Learned estimates of DFT results for real and hypothetical materials (not first-principles results):

[ML-r2SCAN with HSE06 band edges] Mg2(BO3)F [Pnma], interstitial Br, in the growth that favours it most (remark: further charges may be stable): ΔH_f (E_F = E_VBM + E_g/2) = 5.43 eV
[ML-DFT-r2SCAN] Ni3Pt2Ga2 [Ibam], (010) surface: adsorption energy E_ads of H at the r2SCAN level = -0.46 eV
[ML-r2SCAN+rVV10] amorphous La0.28As0.05Te0.67 (remark: a learned potential made the glass): formation energy = -0.90 eV per atom
[ML-r2SCAN+rVV10] amorphous tellurium silicon niobium oxynitride (Si/(Te+Si+Nb) = 0.28, Nb/(Te+Si+Nb) = 0.24, N/(N+O) = 0.13) (remark: a learned potential made the glass): density ρ = 4.53 g/cm3
[ML-DFT-HSE06] FeGeS2 [No. 31]: predicted band gap E_g = 1.39 eV
[ML-DFT-r2SCAN] CaLa4YMn2 [No. 8]: enthalpy of formation = 0.09 eV per atom
[ML-DFT-r2SCAN] Mg5Ag9 [No. 51], (1 0 0)-oriented surface: electron work function = 4.15 eV
[ML-DFT-r2SCAN] Ca3Pd2Bi2 [No. 71], (1 1 4)-oriented surface: electron work function = 3.56 eV
[ML-r2SCAN with HSE06's shift] amorphous Al0.61Hf0.26Si0.13O1.7 (remark: a learned potential made the glass; this method failed a lab check): predicted Tauc band gap = 5.98 eV
[ML-DFT-r2SCAN] Sr2Ir2Mn [Immm]: predicted band gap E_g = 0.00 eV
[ML-r2SCAN+rVV10] GaO(OH) (gallium oxyhydroxide) [No. 31], (1 2 0)-oriented surface: ionisation energy = 6.88 eV
[ML-r2SCAN with HSE06's shift] amorphous Ga0.54Sb0.32S0.14 (remark: a learned potential made the glass; this method failed a lab check): predicted Tauc band gap = 0.45 eV
[ML-DFT-r2SCAN] Nb3PdCu [No. 107]: plasma energy ħω_p = 4.38 eV
[ML-DFT-r2SCAN] Mg4Ga3Ag3Pt4 [I4/mmm], (001) surface: specific surface energy = 0.77 J m⁻²
[ML-DFT-r2SCAN] amorphous Co0.75Mo0.18B0.07 (remark: a learned potential made the glass): density ρ = 9.10 g/cm3
[ML-r2SCAN+rVV10] Ta3Se [Pm-3n], (221) surface: electron work function = 3.86 eV
[ML-DFT-r2SCAN] a-SiO2/a-HfO2 interface with Mg–Gd oxide interlayer (cation ratio 50:50, total cation dose 3.6×10¹⁴ cm⁻²) (remark: a learned potential made the glass; this method failed a lab check; the HfO2 is largely crystalline): ΔVt = -0.399 V
[ML-DFT-r2SCAN] Ba2Pb3O8 [No. 12]: effective mass of electrons = 0.40 m_0
[ML-DFT-r2SCAN] AgGaGeS4 (AGGS) [No. 82]: effective mass of electrons = 0.35 m_0
[ML-r2SCAN on a learned potential's paths] Zr4O5N2 [Cm], N migration by the vacancy mechanism, charge: 3, path: the easiest: barrier height for migration = 1.72 eV
[ML-RPBE] Ti6Nb6PdP8S8 [No. 12], (1 0 -1)-oriented surface: CO adsorption energy using the revised PBE functional of Hammer, Hansen and Nørskov = -0.83 eV
[ML-r2SCAN+rVV10] amorphous Si65Mg25Al10 oxide (remark: a learned potential made the glass): formation energy = -2.99 eV per atom
[ML-DFT-r2SCAN] AuSbCrO6 [No. 74]: bulk modulus = 175 GPa
[ML-DFT-r2SCAN] CaTiGeF2 [No. 156]: low-frequency dielectric constant = 40.2